| formula | symmetry | system | method | result |
|---|---|---|---|---|
| Nb₂Ba₄O₉ | No. 164 | - | ML-HSEsol | static dielectric constant 28 |
| VCaB₄ | No. 65 | - | ML-DFT (r2SCAN) | shear modulus 178 GPa |
| Hg | Cmce | dilute Se solute | ML-r2SCAN+rVV10 | heat of solution from its element 0.0 eV |
| IrBaGe₂N | No. 107 | - | ML-DFT (r2SCAN) | bulk modulus 110 GPa |